# Neural-network predictions for known or invented materials

ML-r²SCAN on a learned potential's paths gives Rh diffusion via vacancies in Sc$_{6}$RhCu$_{2}$ (Immm) (path: the easiest) a migration energy ΔE$_{m}$ of 2.04 eV.

ML-r2SCAN meta-GGA gives the (001) surface of SrCaBiH (P4/nmm) an ionization potential of 3.16 eV.

ML-r2SCAN meta-GGA gives the (210) surface of MnPtSi (Pnma) a vacuum work function of 4.76 eV.

ML-r²SCAN+rVV10 with HSE06 band edges gives trigonal Zr$_{5}$Te$_{6}$(11$\bar{2}$0) on tetragonal Ag$_{2}$BaGeS$_{4}$(100) (remark: this method failed a lab check) an electron injection barrier of 0.66 eV.

ML-r²SCAN+rVV10 with HSE06 band edges predicts that R-3m KTbS2(10-11) on R-3m KLuS2(0001) (remark: 4f levels left out) has a valence band offset ΔE$_{v}$ (positive if lower in the substrate) of -1.05 eV.

ML-r2SCAN meta-GGA gives amorphous As33Ge27Se40 (remark: a learned potential made the glass) a low-frequency dielectric constant of 13.0.

ML-r²SCAN+rVV10 predicts that NaAgGeSeTe$_{2}$ (Cc) has a bulk elastic modulus of 26.4 GPa.

ML-HSE06 hybrid DFT predicts that CaTc$_{2}$(P$_{2}$O$_{7}$)$_{2}$ (C222) has a predicted electronic band gap of 2.87 eV.

ML-r²SCAN+rVV10 gives a (20$\bar{1}$)-oriented Ca$_{9}$Sb$_{4}$As$_{2}$ surface (C2/m) a surface energy of 0.65 J/m2.

ML-r²SCAN+rVV10 predicts that ZrNbV$_{2}$Te$_{8}$ (C2/m) has a predicted electronic band gap of 0.00 eV.

ML-r2SCAN meta-GGA gives a (210)-oriented LiBaMnVO$_{6}$ surface (F$\bar{4}$3m) a surface energy of 0.80 J/m2.

ML-r2SCAN meta-GGA predicts that an amorphous SiO$_{2}$/HfO$_{2}$ gate stack with 75% P–25% Po oxide dipole layer (remark: a learned potential made the glass; this method failed a lab check; the HfO2 is largely crystalline) has a change in threshold voltage of -1.000 V.

ML-HSE06 hybrid DFT predicts that a C-for-P substitution (C$_{P}$) in Fr$_{3}$GaP$_{2}$ (P2$_{1}$/c) (remark: further charges may be stable) has an E(0/−1) - E$_{VBM}$ of 0.97 eV.

ML-HSE06 with spin–orbit coupling gives the ZnCdS (Zn content 31.25%)/SiGe (Ge content 93.75%) interface, (110) orientation, at the in-plane lattice constant of MgS (remark: this method failed a lab check) a conduction band offset ΔE$_{c}$ (positive if lower in the first layer) of 0.31 eV.

ML-r2SCAN meta-GGA gives WMo2GaGe5 (C2) a modulus of rigidity of 126 GPa.

ML-r2SCAN meta-GGA predicts that a single titanium impurity atom in fcc Ag has a solution energy referenced to the solute's elemental chemical potential of 0.60 eV.

ML-HSE06 with spin–orbit coupling predicts that the InAlAs (In content 43.75%)/In$_{0.8125}$Al$_{0.1875}$As$_{0.6875}$Sb$_{0.3125}$ interface, (001) orientation, at the in-plane lattice constant of In$_{0.75}$Al$_{0.25}$As (remark: this method failed a lab check) has a conduction band offset ΔE$_{c}$ (positive if lower in the first layer) of -0.37 eV.

ML-r²SCAN with HSE06 band edges gives Cu2Sb on 3C-SiC(001) (remark: this method failed a lab check) an electron injection barrier of 0.39 eV.

ML-r²SCAN+rVV10 gives orthorhombic Sr$_{2}$Si(100)/cubic TaN(100) (remark: this method failed a lab check) a separation work of 1.03 J/m2.

ML-r²SCAN+U predicts that Mn$_{6}$Bi$_{2}$Sb$_{4}$O$_{21}$ (C2/m) has a predicted electronic band gap of 0.93 eV.

ML-GGA-PBEsol gives GdTa$_{7}$Fe$_{8}$B$_{8}$ (P$\bar{3}$m1) an E$_{f}$ of -0.55 eV/atom.

ML-HSE06 hybrid DFT predicts that amorphous SiAsTeSeS (atomic ratio Si:As:Te:Se:S = 14:51:19:5:11) (remark: a learned potential made the glass) has a predicted bandgap without tail states of 1.80 eV.

ML-r²SCAN+rVV10 predicts that orthorhombic HfSi$_{2}$(010)/tetragonal SmSF(001) (remark: this method failed a lab check) has a separation work of 1.64 J/m2.

ML-RPBE gives the (010) surface of Ti6Zn7Al13 (Cmmm) a RPBE-calculated nitrogen adsorption energy ΔE_N* of -1.32 eV.